# Values estimated by a neural network for real and hypothetical materials (not calculations)

hexagonal Pd2Ge(10-11)/body-centered cubic W(110) interface, coincidence cell 2 by ML-r²SCAN+rVV10 (remark: this method failed a lab check) -> work of interfacial separation 4.03 J/m^2